monoclinic intermetallic La$_3$Pt$_3$Al$_8$ [C2/m] / ML-DFT-r2SCAN / colour parameter L*: 79.4
rhombohedral Ge$_9$Bi$_4$Pt$_9$SeS [R3] / ML-DFT-r2SCAN / colour parameter L*: 79.0